Machine-learning estimates, not calculations

According to estimated HSE06, gallium at a hafnium site paired with a Sb_Hf substitution in HfZrO4 (Pc) (an ordered alloy) (remark: shallow levels aren't counted) has a transition level below conduction band (+1/0) of 4.89 eV.
At the estimated HSE06 level, a vacancy of Hf next to interstitial Co in monoclinic HfO2 (P21/c) (remark: shallow levels aren't counted) shows a E_C − ε(-1/-2) of 3.45 eV.